Every entry in this file is a machine-learned estimate of what the listed functional would return, not a calculated or measured result. Some random noise has been added.

Method: surrogate HSE; property: neutral-state binding energy; structure: a pair of adjacent defects in 1L WSe<sub>2</sub> comprising one Ni atom adsorbed on the sheet and Na at a site normally held by W; value: 2.2 eV.
Property: relaxed work of separation; system: the Ir(111)-on-OsB<sub>2</sub>(210) (ruthenium diboride type) interface carrying S at 7.5 atoms per nm² (remark: this method has passed no lab check, and failed one on pairs that react); surrogate r2SCAN+rVV10 value: 1.1 J/m².
When the Ru interstitial at the boundary between Ge(001) and a film of Zr<sub>2</sub>Si (remark: an idealized interface) is treated with surrogate r²SCAN, the dopant segregation energy (best interface site relative to the semiconductor interior, negative if the interface is preferred) is -3.3 eV.
This section concerns substitutional Te at the MgIn/Si(001) interface (remark: an idealized interface), whose segregation energy (minimum dopant energy over interface sites minus its energy within the semiconductor) in surrogate r²SCAN is about -1.99 eV.
Note on a nearest-neighbor Mn_i–Ag_Ge pair in diamond-cubic germanium (Fd-3m): complex binding energy (neutral defects, positive = bound) with surrogate HSE is about 2.0 eV.
With exchange and correlation described by surrogate r²SCAN, the segregation energy (best interface site versus semiconductor bulk, negative values favour pile-up) for Zn occupying one Si site at the buried interface of Ga<sub>2</sub>O<sub>3</sub>-covered Si(001) (remark: an idealized interface; a learned potential made the glass) is -0.31 eV.
Property: bulk-to-interface transfer energy (dopant energy at the best interface site minus that in the semiconductor); system: one N atom in place of a host Ge atom placed at the ZrSi-on-Ge(111) interface (remark: an idealized interface); surrogate r²SCAN value: about -3.6 eV.
For the energy of segregation (dopant at the optimal interface site minus dopant in the semiconductor) for one Pt atom in an interstitial position where Nb<sub>3</sub>Au (relaxed from COD 1510254) meets SiGe(001) (remark: an idealized interface), the surrogate r²SCAN value is about -2.69 eV.
For F on Ge's site next to W on Ge's site in diamond-cubic Ge (Fd-3m), the complex binding energy for neutral pair from neutral constituents (energy cost of separating the pair) at the surrogate HSE level of theory is about 2.12 eV.
For the E_bind (isolated defects minus complex) for neutral defects of the Ni_i–Sc_Ga pair in 3C-GaP, surrogate HSE yields 0.63 eV.
